Machine-learning estimates, not calculations

compound  symmetry  case  theory  result
MgO  Fm-3m  B on Mg's site next to interstitial F  ML-estimated HSE06  binding energy (Fermi level at mid-gap) 1.69 eV
baddeleyite-type HfO2  -  Ti_Hf-Cu_i complex  ML-HSE06  association energy for Ti_Hf(-1) + Cu_i(-1) → Ti_Hf–Cu_i(-2) 0.27 eV
diamond cubic Si  Fd-3m  nearest-neighbor pair of a Fe atom at an interstitial site and Ag substituting for Si  surrogate HSE06  binding energy of the complex formed via Ag_Si(0) + Fe_i(0) → Ag_Si–Fe_i(0) 1.07 eV
bixbyite Sc2O3  -  Cu_Sc-Sc_i pair  estimated HSE06  energy gain upon Cu_Sc(-2) + Sc_i(+2) → Cu_Sc–Sc_i(0) 2.57 eV
wurtzite AlN  -  interstitial H atom paired with Co at an interstitial site at nearest-neighbour distance  surrogate HSE06  pair binding energy for a Fermi level at the conduction band's bottom 0.11 eV
rutile TiO2  P42/mnm  Ga on Ti's site next to N on O's site  ML-HSE06  pair binding energy (Ga_Ti(-1) + N_O(+5) → Ga_Ti–N_O(+4)) 0.82 eV
4H-SiC  -  Ga_C-O_i complex  ML-HSE06  fixed-charge binding energy for Ga_C(+1) + O_i(0) → Ga_C–O_i(+1) 1.52 eV
zinc-blende InP  -  nearest-neighbour pair of one F atom in an interstitial position and a single Si atom replacing In  ML-estimated HSE06  binding energy (positive if they attract) (Fermi level at the valence band's top) 0 eV
HfZrO4  Pc  nearest-neighbor pair of substitutional W on the Hf sublattice and an As_Zr substitution, an ordered alloy  ML-HSE06  complex binding energy, As_Zr(+1) + W_Hf(+1) → As_Zr–W_Hf(+2) 0.22 eV
tetragonal SrTiO3  -  complex of a Nb_Sr substitution and a Mn_i interstitial  ML-HSE06  complex binding energy with E_F at the conduction band's bottom 0.65 eV
zinc-blende GaAs  -  1NN complex of the Ni interstitial with Cu substituting for Ga  estimated HSE06  binding energy, neutral complex from neutral partners 1.25 eV
bixbyite In2O3  -  1NN complex of substitutional Sn on the In site with the Mn-on-In substitution  ML-HSE06  charge-conserving binding energy for Mn_In(+2) + Sn_In(+1) → Mn_In–Sn_In(+3) -0.62 eV
diamond-cubic Ge  Fd-3m  In on Ge's site next to Zn on Ge's site  estimated HSE06  binding energy (positive if they attract) (between neutral defects) 0.06 eV
monoclinic ZrO2  -  P_O-Sn_Zr pair  estimated HSE06  binding energy (positive if they attract) (Fermi level at the host's own trapped hole's level) 0.17 eV
α-Al2O3  -  one Ge atom in place of a host Al atom and the Nb-on-Al substitution side by side  ML-predicted HSE06  pair binding energy (Ge_Al(-1) + Nb_Al(0) → Ge_Al–Nb_Al(-1)) 0.6 eV
quartz-type GeO2  -  Be on Ge's site next to P on Ge's site  ML-HSE06  binding energy (positive if they attract) (Be_Ge(0) + P_Ge(+1) → Be_Ge–P_Ge(+1)) 0.58 eV
rutile SnO2  P42/mnm  Te on O's site next to Zn on Sn's site  ML-HSE06  binding energy (positive if they attract) (Te_O(0) + Zn_Sn(-2) → Te_O–Zn_Sn(-2)) 0.9 eV
bulk 2H-WS2  -  interstitial W atom and an empty S lattice site on neighbouring sites  estimated HSE06  binding energy (positive if they attract) (between neutral defects) 2.6 eV
bulk 2H-MoS2  -  extra, interstitial O atom beside O replacing a S atom  ML-predicted HSE06  binding energy of the complex formed via O_S(0) + O_i(0) → O_S–O_i(0) 0.44 eV
β-Ga2O3  -  complex of Te substituting for O and one Ge atom in place of a host Ga atom at nearest-neighbour separation  ML-predicted HSE06  binding energy of the complex formed via Ge_Ga(+1) + Te_O(+4) → Ge_Ga–Te_O(+5) -1.43 eV
h-BN  P63/mmc  Mg occupying one B site in the first coordination shell of the Cu-on-B substitution  estimated HSE06  binding energy of the neutral pair 1.71 eV
wurtzite GaN  -  Lu occupying one Ga site and a vacant Ga site on neighbouring sites  ML-predicted HSE06  binding energy when E_F lies at the valence band's top 0.38 eV
2H-WSe2  P63/mmc  H at an interstitial site in the first coordination shell of the Li interstitial  estimated HSE06  binding energy (positive if they attract) (between neutral defects) 0.28 eV
beta-Si3N4  P63/m  scandium substituting for silicon next to an oxygen atom at an interstitial site  ML-HSE06  binding energy when E_F lies at mid-gap -0.06 eV